Approximate values from a learned model for materials that may not exist (not calculations).

1. C9H8N2O in P21: ML-HSE06 predicted band gap 3.73 eV
2. W$_5$Si$_3$(100) contact to CaSc$_2$O$_4$(001): ML-r2SCAN+rVV10 with HSE06 band edges (remark: this method failed a lab check) electron barrier 1.47 eV
3. N$_8$H$_3$ClO$_4$Zn in P2$_1$/c, #14: ML-r2SCAN+rVV10 hole mass 9.1 m_e
4. Sc$_2$Bi in Pnma, #62: ML-r²SCAN plasma frequency 1.83 eV
5. MgAl$_2$SiN$_4$ in I$\bar{4}$2m, #121: ML-r²SCAN mean lattice thermal conductivity with one isotope of each element at 300 K by the Boltzmann equation in r2SCAN 121 W/(m K)
6. PtSi$_{23}$O$_{48}$ in Cmmm, #65, oxygen self-interstitial (O$_{i}$): ML-r2SCAN with HSE06 band edges (remark: further charges may be stable) transition level above valence band (0/-1) 2.83 eV
7. Fm-3m Cs2TeCl6(110) on P63/mmc LiNbO2(0001): ML-r2SCAN+rVV10 (remark: this method failed a lab check) work of separation 0.62 J/m²
8. Pnma BaBr2(001) on Pnma Sb2Se3(100): ML-r2SCAN+rVV10 with HSE06 band edges valence offset (film less substrate) -1.17 eV
9. Al$_x$Ga$_{1-x}$Sb (x = 0.875)/In$_{0.375}$Al$_{0.5}$Ga$_{0.125}$Sb, pseudomorphic on GaSb(001): ML-HSE06 + spin-orbit coupling (remark: this method failed a lab check) hole barrier from the first layer into the second -0.28 eV
10. Na$_6$Yb$_3$Ge$_2$RuO$_{12}$ in Pm$\bar{3}$m, #221: ML-HSE06 predicted band gap 0.19 eV
11. amorphous Al–Sb–Se (51 at.% Al, 40 at.% Sb and 9 at.% Se): ML-r2SCAN with HSE06's shift (remark: a learned potential made the glass; this method failed a lab check) predicted Tauc gap 1.21 eV
12. Cu$_2$MnTi$_2$O$_8$ (1 3 $\bar{1}$) in C2, #5: ML-r²SCAN adsorption energy of CH3 by r2SCAN -0.26 eV
13. Mg2InVN4 in Pmn21, N vacancy: ML-r2SCAN with HSE06 band edges (remark: further charges may be stable) transition level above valence band (+1/0) 2.42 eV
14. amorphous SnInHfO$_x$ (Sn:In:Hf = 49:43:8): ML-r2SCAN+rVV10 (remark: a learned potential made the glass) formation energy -1.94 eV/atom
15. RbYS2 in R-3m, Eu on Y's site: ML-r2SCAN+rVV10 with HSE06 band edges (remark: further charges may be stable) transition level above valence band (0/-1) 2.17 eV
16. V$_5$GeSi$_2$ (1 1 1) in Fmmm, #69: ML-r²SCAN surface energy 2.38 J/m²